Machine-learning estimates:

Bi2InPd3 [Cmcm, #63] by ML-DFT-r2SCAN → elastic constant (C44) 31 GPa
ordered GeTe0.75Se0.0625S0.1875 [Pm, #6] by ML-r²SCAN+rVV10 shifted to the HSE06 gap → direct absorption at 589 nm 80 per μm
Sc8Pd2F [C2/m] by ML-DFT-r2SCAN → colour CIELAB (L*) 76
Sc3RhIn2 [Pbca] by ML-DFT-r2SCAN → Debye temperature 299 K
BeNi4Co [C2/m, #12] by ML-DFT-r2SCAN → reflectance (550 nm) 65 %
CuNdO3 [Imma, #74] by ML-r²SCAN+U (remark: 4f moments left out) → lead of parallel spins over the best other order -118 meV per magnetic atom
Rh2La3B2P3 [P1, #1] by ML-DFT-r2SCAN → absorption of a small sphere in water (700 to 1350 nm) 4.7 μm²/μm³
C4H14F2Br2O10Sb2U2(010) [P-1, #2] by ML-r²SCAN+rVV10 → predicted gap at face 2.4 eV
TaMnMg2O6 [Fmm2, #42] by ML-r²SCAN+U shifted to the HSE06 gap → onset of direct absorption at 10 per μm 3.9 eV
Er2Ba3Ge3O12 [Ia-3d, #230] by ML-r²SCAN + spin-orbit coupling (remark: 4f levels left out) → r2SCAN gap with the coupling 3.7 eV
amorphous Hf0.42La0.41Zn0.17O1.63 by ML-r²SCAN+rVV10 (remark: a learned potential made the glass) → mean coordination of the cations 6.2
RbCe2AsS8 [Cm] by ML-r²SCAN+rVV10 → cohesive energy 4.4 eV/atom